ML-r²SCAN+rVV10 gives Pb$_4$Nb$_3$LaSe$_9$ [P6$_3$/mmc] a formation energy of -1.00 eV per atom. ML-r²SCAN+rVV10 predicts that ScTlLi$_2$Br$_6$ [R3] has a formation energy of -1.64 eV per atom. ML-r²SCAN+rVV10 gives ordered Al$_2$Ge$_{4.5}$Si$_{0.5}$O$_{13}$ [P1] a formation energy of -2.29 eV per atom. ML-HSEsol gives Y18Co4SnAs7 [P4/mmm] a formation energy of -0.92 eV per atom. ML-DFT (r2SCAN) gives CuY2Se3 [P63/mmc] a formation energy of -1.65 eV per atom. ML-DFT (r2SCAN) predicts that TaZr$_4$Sb [C2/c] has a formation energy of -0.27 eV per atom. ML-r²SCAN+U gives NH$_6$CuSi$_2$O$_6$Br [P2$_1$2$_1$2$_1$] a formation energy of -1.57 eV per atom. ML-hybrid DFT (HSE06) predicts that Ti$_2$Ac$_2$O$_7$ [Fd$\bar{3}$m] has a formation energy of -3.41 eV per atom. ML-r²SCAN+rVV10 predicts that RhOF [Pmmn] has a formation energy of -1.25 eV per atom. ML-DFT (r2SCAN) gives ZnRuNiMn [P4mm] a formation energy of -0.14 eV per atom. ML-DFT (r2SCAN) predicts that Si$_2$P$_7$S$_7$ [P2$_1$/c] has a formation energy of -0.32 eV per atom. ML-r²SCAN+U predicts that Zr7RuTe8O32 [I-42m] has a formation energy of -2.29 eV per atom. ML-optB86b-vdW gives Mg$_{30}$GeSe$_{14}$S$_{18}$ [Cc] a formation energy of -1.33 eV per atom. ML-r²SCAN+rVV10 predicts that AgLuRb$_2$Br$_6$ [Fm$\bar{3}$m] has a formation energy of -1.74 eV per atom. ML-hybrid DFT (HSE06) predicts that TaYCa$_2$O$_6$ [Fm$\bar{3}$m] has a formation energy of -3.13 eV per atom. ML-PBE0 gives barium pentafluoroaluminate (BaAlF$_5$) [Immm] a formation energy of -3.83 eV per atom.